Surrogate-model predictions

| formula | space group | case | method | remark | result |
|---|---|---|---|---|---|
| anatase TiO2 | - | Ni occupying one Ti site in the first coordination shell of the Cu interstitial | surrogate HSE06 | shallow levels aren't counted | charge transition level (0/-1) below the conduction band minimum 1.27 eV |
| alpha-quartz SiO2 | - | complex of a Cu atom occupying a Si site and an O atom at an interstitial site | surrogate HSE06 | shallow levels aren't counted | transition level below conduction band (-3/-5) 1.79 eV |
| wurtzite AlN | - | Fe on Al's site next to Mn on Al's site | estimated HSE06 | - | binding energy (attraction positive) for Fe_Al(0) + Mn_Al(-1) → Fe_Al–Mn_Al(-1) 0.29 eV |
| GeO2 | - | Fe on interstitial sites [+1], α-quartz | ML-estimated HSE06 | - | migration energy 0.17 eV |
| bixbyite In2O3 | - | first-neighbour pair formed by substitutional Ti on the In site and substitutional Te on the O site | ML-HSE06 | shallow levels aren't counted | charge transition level (+5/+3) below the conduction band minimum 2.01 eV |
| monoclinic ZrO2 | - | 1NN complex of O at an interstitial site with a single Zn atom replacing Zr | ML-estimated HSE06 | - | binding energy of the +2 complex 1.27 eV |
| cubic Sc2O3 | Ia-3 | complex of arsenic in place of one oxygen atom and silicon on the scandium site | surrogate HSE06 | - | defect-pair binding energy for As_O(+3) + Si_Sc(+1) → As_O–Si_Sc(+4) 1.18 eV |
| SiC | P63mc | diffusing Ti interstitials in the 0 charge state, 4H | surrogate r2SCAN | - | rate-limiting migration barrier 2.72 eV |
| HfZrO4 | Pc | single Mn atom replacing Hf in the first coordination shell of Ba substituting for Hf, an ordered alloy | ML-HSE06 | shallow levels aren't counted | transition level below conduction band (+2/+1) 5.05 eV |
| ZrSiO4 | I41/amd | La migration by the interstitial mechanism, zircon-type, charge +3 | ML-r2SCAN | - | long-range migration barrier 1.31 eV |
| monoclinic HfO2 | - | 1NN complex of Fe at a site normally held by Hf with In substituting for Hf | estimated HSE06 | - | binding energy, neutral complex from neutral partners 0.58 eV |
| bixbyite Y2O3 | - | V_O-Cl_i pair | surrogate HSE06 | shallow levels aren't counted | distance of the 0/-1 level below the conduction band 1 eV |